Machine-learning estimates, not calculations

Fm-3m TiN(100) on P213 CoSi(110) was studied in ML-r²SCAN+rVV10, where its work of interfacial separation equals 1.72 J/m2.

the Ir(111) [Fm-3m]/Ag(111) [Fm-3m] interface was studied in ML-r²SCAN+rVV10, where its work of interfacial separation equals 3.24 J/m2.

Within ML-r²SCAN+rVV10, R-3m Ti5Al2C3(0001) on I4/mcm Zr2Ni(101) is found to have a work of interfacial separation of 3.59 J/m2.

Within ML-r²SCAN+rVV10, the La(0001) [P63/mmc]/LiPd(10-10) [P-6m2] interface is found to have a work of interfacial separation of 3.08 J/m2.

Within ML-r²SCAN+rVV10, the Ti3SiC2(0001) [P63/mmc]/YbPd(111) [Pm-3m] interface is found to have a work of interfacial separation of 3.96 J/m2.

the WC(11-20) [P-6m2]/NaI(100) [Fm-3m] interface was studied in ML-r²SCAN+rVV10 (remark: this method failed a lab check: work of separation), where its work of interfacial separation equals 0.62 J/m2.

thortveitite-structured Sc2Si2O7(110) covered by In(101) was studied in ML-r²SCAN+rVV10 (remark: this method failed a lab check: a work of adhesion's change between two substrates), where its work of separation (WoS) equals 0.42 J/m2.

Fd-3m TiW(100) [bcc (100)] on Fm-3m Li2Te(110) was studied in ML-r²SCAN+rVV10 (remark: this method failed a lab check: work of separation), where its work of interfacial separation equals 1.12 J/m2.

Within ML-r²SCAN+rVV10, rhombohedral trifluoride-structured AlF3(11−20) covered by Bi(0001) (remark: this method failed a lab check: a work of adhesion's change between two substrates) is found to have a work of separation (WoS) of 0.21 J/m2.

Within ML-r²SCAN+rVV10, the Pd4Se(001) [P-421c]/LuRh2(100) [Fd-3m] interface is found to have a work of interfacial separation of 4.68 J/m2.

Within ML-r²SCAN+rVV10, the CaHBr(001) [P4/nmm]/HfO2(110) [Fm-3m] interface is found to have a work of interfacial separation of 0.33 J/m2.

Within ML-r²SCAN+rVV10, Cmcm V2B3(010) on R3m CsGeI3(11-20) (remark: this method failed a lab check: work of separation) is found to have a work of interfacial separation of 2.04 J/m2.

the Cu3Sn(021) [Pmmn]/Bi2TeO6(110) [Cmce] interface was studied in ML-r²SCAN+rVV10 (remark: this method failed a lab check: work of separation), where its work of interfacial separation equals 1.49 J/m2.

the Sr2Ru3O10(100) [C2/m]/BaPdS2(110) [Cmcm] interface was studied in ML-r²SCAN+rVV10 (remark: this method failed a lab check: work of separation), where its work of interfacial separation equals 1.25 J/m2.

Within ML-r²SCAN+rVV10, Ti-terminated 211 MAX-structured Ti2SnC(0001) covered by K(110) (remark: this method has passed no lab check, and failed one on pairs that react) is found to have a work of separation (WoS) of 0.92 J/m2.

the PbSe(100) [Fm-3m]/Mg2Si(110) [Fm-3m] interface was studied in ML-r²SCAN+rVV10, where its work of interfacial separation equals 1.15 J/m2.

Pm-3m TmTl(110) on P6422 TaSi2(10-10) was studied in ML-r²SCAN+rVV10, where its work of interfacial separation equals 2.66 J/m2.

SiC(110) (zinc blende type) covered by Cu(001) was studied in ML-r²SCAN+rVV10 (remark: this method failed its lab check), where its work of separation (WoS) equals 2.88 J/m2.

Within ML-r²SCAN+rVV10, the Ta2GaC(0001) [P63/mmc]/YbSi2(11-20) [P6/mmm] interface is found to have a work of interfacial separation of 3.43 J/m2.

P6/mmm ZrB2(10-11) on P6/mmm MgB2(10-11) was studied in ML-r²SCAN+rVV10, where its work of interfacial separation equals 5.02 J/m2.

the ZrO2(001) [P42/nmc]/GaN(11-20) [P63mc] interface was studied in ML-r²SCAN+rVV10, where its work of interfacial separation equals 1.34 J/m2.

Within ML-r²SCAN+rVV10, the HfTe2(0001) [P-3m1]/TaB2(10-12) [P6/mmm] interface is found to have a work of interfacial separation of 1.16 J/m2.

Within ML-r²SCAN+rVV10, F-43m InAs(100) on R-3m KPrS2(10-14) is found to have a work of interfacial separation of 0.61 J/m2.

Within ML-r²SCAN+rVV10, the LaBi(100) [Fm-3m]/CdZnTe2(100) [P-4m2] [zincblende (110)] interface (remark: this method failed a lab check: work of separation) is found to have a work of interfacial separation of 0.53 J/m2.

I-42d SiO2(001) on I-42m Zr3GeO8(001) was studied in ML-r²SCAN+rVV10, where its work of interfacial separation equals 2.72 J/m2.

Within ML-r²SCAN+rVV10, the MgWO4(010) [P2/c]/ZnF2(100) [P42/mnm] interface is found to have a work of interfacial separation of 0.73 J/m2.

Within ML-r²SCAN+rVV10, the Mo(100) [Im-3m]/Co2B(101) [I4/mcm] interface is found to have a work of interfacial separation of 5.17 J/m2.

Im-3m W(110) on P42/mnm MgF2(101) was studied in ML-r²SCAN+rVV10 (remark: this method failed a lab check: work of separation), where its work of interfacial separation equals 0.79 J/m2.

Pnnm OsP2(101) on I4/mcm SrS2(001) was studied in ML-r²SCAN+rVV10, where its work of interfacial separation equals 2.08 J/m2.

Within ML-r²SCAN+rVV10, the Ti3Ge(110) [I-4]/CoB(001) [Pnma] interface is found to have a work of interfacial separation of 4.15 J/m2.

the MgAu(110) [Pm-3m]/Ag(110) [Fm-3m] interface was studied in ML-r²SCAN+rVV10, where its work of interfacial separation equals 1.93 J/m2.

Within ML-r²SCAN+rVV10, the SrNbO3(100) [Pnma]/ScAl3(110) [Pm-3m] interface is found to have a work of interfacial separation of 2.08 J/m2.